Machine-learning estimates for real and hypothetical materials.

When amorphous (Nb2O5)0.29(HfO2)0.4(MgO)0.245(GeO2)0.065 is calculated with ML-r2SCAN+rVV10 (remark: a learned potential made the glass), the formation energy is -3.1 eV/atom.